Machine-learning estimates, not calculations

Within ML-estimated HSE06, yttrium replacing a silicon atom beside sodium replacing a silicon atom in α-quartz SiO2 (P3221) (remark: shallow levels aren't counted) is found to have a distance of the 0/-1 level below the conduction band of 5.38 eV.
Within surrogate HSE06, lutetium at a hafnium site paired with a cobalt interstitial in monoclinic HfO2 (P21/c) (remark: shallow levels aren't counted) is found to have a 0/-1 level below the conduction band minimum of 1.38 eV.
The Fe_Al-Ga_N complex in w-AlN was studied in estimated HSE06 (remark: shallow levels aren't counted), where its transition level below conduction band (+4/+3) equals 5.48 eV.
Ca in place of one Al atom paired with a Hf atom occupying an Al site in α-Al2O3 was studied in surrogate HSE06 (remark: shallow levels aren't counted), where its transition level below conduction band (+1/0) equals 7.44 eV.
Within ML-predicted HSE06, Ag in place of one Ga atom paired with a Hf atom occupying a Ga site in wurtzite GaN (remark: shallow levels aren't counted) is found to have a 0/-1 thermodynamic level below the CBM of 2.02 eV.
Al on Si's site next to In on C's site in 4H-SiC was studied in ML-predicted HSE06 (remark: shallow levels aren't counted), where its energy of the -1/-2 transition below the conduction band bottom equals 0.63 eV.